At the ML-r2SCAN level, Y6TmInSi4Ir2Au2 in #187 (remark: 4f moments left out) shows a spin polarization ratio at the Fermi energy (absolute value) of 6.2 %. According to ML-r2SCAN, Co18Ge24Sb4Pt9S2 in P4/mmm has a spin polarization ratio at the Fermi energy (absolute value) of 1.5 %. At the ML-r2SCAN level, Bi2Fe2Na in #139 shows a spin polarization ratio at the Fermi energy (absolute value) of 0.4 %. According to ML-r2SCAN, Pt15Co45N8 in #164 has a spin polarization ratio at the Fermi energy (absolute value) of 57.2 %. According to ML-r2SCAN, Pd4IrCuCr2 in #221 has a spin polarization ratio at the Fermi energy (absolute value) of 0.4 %. At the ML-r2SCAN level, Bi7Ru16SbO48 in P-31m shows a spin polarization ratio at the Fermi energy (absolute value) of 0.5 %. According to ML-r2SCAN, Ru2MgY in #129 has a spin polarization ratio at the Fermi energy (absolute value) of 2.5 %. According to ML-PBEsol, Cu21TiSiSb29 in #12 has a spin polarization ratio at the Fermi energy (absolute value) of 2.2 %.